Surrogate-model predictions for possibly hypothetical materials

With ML-r2SCAN+rVV10, we obtain for a-Ta15.6Zr14.3Ba1.2O68.8 (remark: a learned potential made the glass) a volumetric mass density of 6.78 g/cc.
Calculations on amorphous titanium-antimony-selenium (15 at.% Ti, 15 at.% Sb and 70 at.% Se) with ML-r2SCAN+rVV10 (remark: a learned potential made the glass) yield a volumetric mass density of 4.70 g/cc.
With ML-r2SCAN+rVV10, we obtain for a-P12.2Ti11Si5.9Zr2.2O68.7 (remark: a learned potential made the glass) a volumetric mass density of 2.99 g/cc.
With ML-r2SCAN+rVV10, we obtain for amorphous germanium-arsenic-selenium (37 at.% Ge, 35 at.% As and 28 at.% Se) (remark: a learned potential made the glass) a volumetric mass density of 4.83 g/cc.
Calculations on a-Al12.8Ge12.4Zr10.3O64.5 with ML-r2SCAN+rVV10 (remark: a learned potential made the glass) yield a volumetric mass density of 4.34 g/cc.
Calculations on amorphous Al62Ba38 oxide with ML-r2SCAN+rVV10 (remark: a learned potential made the glass) yield a volumetric mass density of 4.11 g/cc.
With ML-r2SCAN+rVV10, we obtain for a-Ba20Ti20O60 (remark: a learned potential made the glass) a volumetric mass density of 4.65 g/cc.
Calculations on a-Ba25.5Nb9.1Zn8.6O56.8 with ML-r2SCAN+rVV10 (remark: a learned potential made the glass) yield a volumetric mass density of 5.34 g/cc.
Calculations on amorphous zirconium-nitrogen (69 at.% Zr and 31 at.% N) with ML-DFT (r2SCAN) (remark: a learned potential made the glass) yield a volumetric mass density of 6.45 g/cc.
Calculations on amorphous Sb24In10Pb66 with ML-r2SCAN+rVV10 (remark: a learned potential made the glass) yield a volumetric mass density of 7.87 g/cc.
Calculations on amorphous germanium-arsenic-selenium (25 at.% Ge, 42 at.% As and 33 at.% Se) with ML-r2SCAN+rVV10 (remark: a learned potential made the glass) yield a volumetric mass density of 4.64 g/cc.
With ML-r2SCAN+rVV10, we obtain for a-Al30.5La11.1B6.8O9.3N42.3 (remark: a learned potential made the glass) a volumetric mass density of 4.10 g/cc.